ML-r²SCAN with HSE06 band edges predicts that ScPt on c-BN(001) (remark: this method failed a lab check) has an electron barrier of 3.32 eV. ML-r²SCAN with HSE06 band edges gives the NbAl<sub>3</sub>/Ge (111) interface (remark: this method failed a lab check) an electron barrier of 0.59 eV.